Machine-learning estimates, not calculations

α-V₃S(100)/tetragonal strontium hydride chloride (001) junction; ML-r2SCAN+rVV10 (remark: this method failed a lab check: work of separation); work per unit area to separate the interface into two free surfaces: 0.77 J/m^2
orthorhombic zirconium digermanide (021)/orthorhombic Pd₃B(001) junction; ML-r2SCAN+rVV10; work per unit area to separate the interface into two free surfaces: 2.47 J/m^2